ML estimates for possibly hypothetical materials (not first-principles results).

[ML-HSE06] B3 MgTe, H interstitial (H_i) (remark: further charges may be stable): (+1/0) level relative to the valence band maximum = 1.56 eV
[ML-r2SCAN+rVV10] 70.7SiO2–19.8P2O5–9.6MgO glass (mol%) (remark: a learned potential made the glass): ΔEf = -2.74 eV per atom
[ML-r2SCAN+rVV10 with HSE06 band edges] Fm-3m SrO(100) on Pna21 CdP2(100): valence-band offset (film minus the substrate) = -1.53 eV
[ML-HSE06 + SOC] In0.125Al0.0625Ga0.8125Sb/ZnSe heterojunction, coherently strained to (001)-oriented InP (remark: this method failed a lab check): valence-band offset (first layer minus the second layer) = 1.64 eV
[ML-r2SCAN] Mg2Sr2Li2GeTeSe2 in P-3m1: high-frequency dielectric constant ε∞ (r2SCAN) = 6.72
[ML-r2SCAN] Ta6Ge5 in C2/m: E_f = -0.27 eV per atom
[ML-r2SCAN+U] Y6Ca2RaO12 in Pna21: electron effective mass = 0.83 m_0
[ML-r2SCAN+rVV10] rhombohedral NaYS2 (10-14)/tetragonal Bi2MgO6 (110) (remark: this method failed a lab check): work of separation = 1.55 J m-2
[ML-r2SCAN with HSE06's shift] amorphous Ta51W49 oxide (remark: a learned potential made the glass; this method failed a lab check): estimated optical band gap (Tauc) = 4.10 eV
[ML-r2SCAN] AuLu on an amorphous HfO2 substrate, with 4.5 O/nm² at the interface (remark: a learned potential made the glass): W_sep (unrelaxed) = 4.16 J m-2
[ML-r2SCAN+rVV10] 26.2In2O3–42.8ZnO–11.7Ga2O3–19.3SiO2 glass (mol%) (remark: a learned potential made the glass): ΔEf = -1.96 eV per atom
[ML-r2SCAN+rVV10 with HSE06 band edges] Cd(0001) on MgO(110) (rock salt structure): n-type Schottky barrier = 2.96 eV